compound  symmetry  system  theory  remark  result
intermetallic Sr₂Zn₃In  Imm2, #44  -  ML-DFT (r2SCAN)  -  ΔEf -0.32 eV/atom
copper nickel oxide (CuNiO₃)  Pnma, #62  neutral Ni-site vacancy (V_Ni), Ni-rich regime  ML-r²SCAN+U  -  defect formation enthalpy ΔHf 4.70 eV
Ga₀.₁₈Te₀.₈₂ glass  -  -  ML-r²SCAN+D3  a learned potential made the glass  formation energy per atom -0.05 eV/atom
Ge₀.₅₄As₀.₁₁S₀.₃₅ glass  -  -  ML-r²SCAN+D3  a learned potential made the glass  predicted bandgap without tail states 1.35 eV
Mn₉Si₄Ir₄Ru₃  Pmn2₁, #31  -  ML-DFT (r2SCAN)  -  ħω_p 1.82 eV
barium tungstate  I4₁/a, #88  N atom occupying an O lattice site (N_O)  ML-hybrid DFT (HSE06)  further charges may be stable  (0/-1) defect level above the top of the valence band 2.67 eV
ZnRaP₂O₇(010) surface  P1̄, #2  from the bulk band edges  ML-hybrid DFT (HSE06)  -  VBM depth below vacuum 8.11 eV
ordered Nb₂W₂.₅Mo₀.₅  P4/mmm, #123  Mo and W on each other's sites, charge: 0  ML-DFT (r2SCAN)  -  site-exchange energy for two neighboring atoms -0.22 eV